Mg3As3H40Se6N3O16 (P-1)
functional: ML-r2SCAN+rVV10 shifted to the HSE06 gap
absorption coefficient at 589 nm from direct transitions: 0 per μm